{"formula": "CsCuPTeS2", "sg": "C2/m", "xc": "ML-r2SCAN + spin-orbit coupling", "valence-band spin-splitting coefficient α [eV Å]": 0.000}
{"formula": "Al3 Co1 O8 Zn1", "sg": "P6₃mc", "xc": "ML-r2SCAN+U shifted to the HSE06 gap", "α at 589 nm (direct transitions only) [per μm]": 4}
{"formula": "CaMnTeO6", "sg": "P312", "xc": "ML-r2SCAN+U", "m_e* in the ab plane [mₑ]": 5}
{"formula": "Fe4 Ga6 Ir1 Rh2", "sg": "P3", "xc": "ML-DFT-r2SCAN", "T_vis of a 10 nm film [%]": 25}
{"formula": "In1 O6 Sc1 Te1", "sg": "P3̄1c", "case": "absolute temperature 300 K", "xc": "ML-DFT-r2SCAN", "phonon thermal diffusivity D_ph [mm²/s]": 4}
{"formula": "ordered Mg₀.₅Zn₀.₅Se", "sg": "Pna2₁", "case": "vacancy on the selenium sublattice (VSe)", "xc": "ML-DFT-HSE06", "remark": "further charges may be stable", "transition level ε(0/-) measured down from the CBM [eV]": 0.1}
{"formula": "cubic InP(110)/hexagonal YCuO₂(101̄0) interface, fit 2", "xc": "ML-r2SCAN+rVV10", "minimum distance across the interface d_min [Å]": 2.2}
{"formula": "Sr2Cr2Ni2As2F7", "sg": "P42/nmc", "xc": "ML-r2SCAN+rVV10", "Fermi-level spin polarization magnitude [%]": 2}
{"formula": "Al2 Cu1 Ni9", "sg": "P4/mmm", "xc": "ML-DFT-r2SCAN", "interband imaginary permittivity ε″ at 0.5 eV": 80}
{"formula": "O5 S1 Ti1", "sg": "C2/c", "xc": "ML-r2SCAN shifted to the HSE06 gap", "Abbe number (ν_d)": 21}
{"formula": "Hf1 O18 Ti8", "sg": "P4̄2m", "xc": "ML-DFT-r2SCAN", "electron polaron binding energy E_p [meV]": 259}
{"formula": "ZnSbAsO6", "sg": "P-31c", "xc": "ML-r2SCAN shifted to the HSE06 gap", "absorption threshold for vertical transitions at α = 1 μm⁻¹ [eV]": 4.1}